Estimated by a model fitted to DFT

estimated HSE06 predicts that the +2 state of Mg in interstitial configuration in 4H-SiC has a migration energy of 2.48 eV. ML-r2SCAN gives Sc_int in charge state +3 in Ga2O3 (β-phase) a diffusion barrier of 0.76 eV. ML-estimated r2SCAN predicts that the As interstitial [+3] in Al2O3 (θ-phase) has a migration enthalpy of 1.08 eV. ML-estimated r2SCAN gives Cl_N with a neighbouring V_N [+1] in AlN (wurtzite) a long-range migration barrier of 5.05 eV. ML-estimated r2SCAN predicts that Ti migration by the vacancy mechanism in ZnTe in F-43m (zinc-blende, on Zn's site, paired with a vacancy of Zn, charge 0) has a migration energy of 1.4 eV. surrogate HSE06 gives Ru atom at an interstitial site [+3] in HfSiO4 (zircon-type) a hopping barrier for long-range diffusion of 1.46 eV. estimated r2SCAN gives the +4 state of Ti(i) in Ge (diamond-cubic) a kinetic barrier to long-range diffusion of 1.28 eV. estimated HSE06 predicts that Mn in interstitial configuration in charge state +1 in ZnO (wurtzite) has a kinetic barrier to long-range diffusion of 0.72 eV. ML-predicted r2SCAN predicts that Be atom at an interstitial site with charge +2 in zircon, ZrSiO4 has a migration enthalpy of 0.39 eV. surrogate r2SCAN predicts that Cd interstitial [+2] in MgO in Fm-3m (rock-salt) has a kinetic barrier to long-range diffusion of 1.06 eV. ML-estimated r2SCAN predicts that interstitial As atoms carrying total charge +1 in GaN in P63mc (wurtzite) has a hopping barrier for long-range diffusion of 1.15 eV. ML-estimated r2SCAN gives the +4 state of Ge(i) in cuprite Cu2O a migration enthalpy of 0.93 eV. surrogate r2SCAN gives Cl migration by the vacancy mechanism in Y2O3 in Ia-3 (bixbyite, on O's site, paired with a vacancy of O, charge +1) an activation energy for migration of 2.66 eV. estimated r2SCAN predicts that interstitial Zr atoms with charge +4 in zinc-blende ZnSe has a diffusion barrier of 1.65 eV. surrogate HSE06 gives Ni atom at an interstitial site in charge state +1 in silicon a long-range migration barrier of 0.23 eV. ML-r2SCAN predicts that the Be interstitial [0] in SnO (tetragonal) has a kinetic barrier to long-range diffusion of 0.86 eV.